# Learned estimates of DFT results for possibly hypothetical materials (not simulated directly)

compound; functional; remark; conduction-edge offset (insulator minus the semiconductor) [eV]
amorphous Mg2Nb2O7 on monolayer MoTe2; ML-r2SCAN with hybrid band edges; "a learned potential made the glass; this method failed a lab check"; 0.99
Sc0.8Y0.2O1.09N0.27/InAs insulator-semiconductor interface; ML-r2SCAN with hybrid band edges; "a learned potential made the glass; this method failed a lab check"; 2.90
amorphous Ga0.6Si0.4O1.7 on monolayer WS2; ML-r2SCAN with hybrid band edges; "a learned potential made the glass; this method failed a lab check"; 0.54
Ga0.6Sr0.4O1.3/GaN insulator-semiconductor interface; ML-r2SCAN with hybrid band edges; "a learned potential made the glass; this method failed a lab check"; 1.01
Lu0.7Zr0.3O1.65/4H-SiC insulator-semiconductor interface; ML-r2SCAN with hybrid band edges; "a learned potential made the glass; this method failed a lab check"; 0.30
amorphous Zn0.6Ho0.4O1.2 on 4H-SiC; ML-r2SCAN with hybrid band edges; "a learned potential made the glass; this method failed a lab check; 4f levels left out"; -1.12
Mg0.6Zr0.4O1.02N0.25/GaN insulator-semiconductor interface; ML-r2SCAN with hybrid band edges; "a learned potential made the glass; this method failed a lab check"; 1.04
amorphous SrGeO3 on GaN; ML-r2SCAN with hybrid band edges; "a learned potential made the glass; this method failed a lab check"; 1.34
HfxTi1−xO2 (x = 0.6)/GaN insulator-semiconductor interface; ML-r2SCAN with hybrid band edges; "a learned potential made the glass; this method failed a lab check"; 1.13
B0.8Ti0.2O1.37N0.15/InSb insulator-semiconductor interface; ML-r2SCAN with hybrid band edges; "a learned potential made the glass; this method failed a lab check"; 3.09
Sm0.7Tb0.3O1.5/single-layer MoS2 insulator-semiconductor interface; ML-r2SCAN with hybrid band edges; "a learned potential made the glass; this method failed a lab check; 4f levels left out"; 3.28
Y2Zr2O7/single-layer WSe2 insulator-semiconductor interface; ML-r2SCAN with hybrid band edges; "a learned potential made the glass; this method failed a lab check"; 2.11
amorphous Al0.5Ti0.5S1.5N0.17 on 4H-SiC; ML-r2SCAN with hybrid band edges; "a learned potential made the glass; this method failed a lab check"; 0.08
GexSi1−xO2 (x = 0.8)/4H-SiC insulator-semiconductor interface; ML-r2SCAN with hybrid band edges; "a learned potential made the glass; this method failed a lab check"; 0.52
Zr0.8Tm0.2O1.9/InAlAs2 insulator-semiconductor interface; ML-r2SCAN with hybrid band edges; "a learned potential made the glass; this method failed a lab check; 4f levels left out"; 1.44
Dy2Ti2O7/single-layer MoTe2 insulator-semiconductor interface; ML-r2SCAN with hybrid band edges; "a learned potential made the glass; this method failed a lab check; 4f levels left out"; 1.49